Neural-network predictions for possibly hypothetical materials (not calculations):

- TiZrSr2O6 (Fm-3m), interstitial S: an ML model of the study of a defect (r2SCAN+rVV10, against HSE06's band edges) (remark: further charges may be stable) E_form (mid-gap Fermi level, growth conditions favoring the defect) 4.0 eV
- In4CdAs4S (R3m), interstitial Ag: an ML model of the study of a defect (r2SCAN+rVV10, against HSE06's band edges) (remark: further charges may be stable) E_form (mid-gap Fermi level, growth conditions favoring the defect) 0.9 eV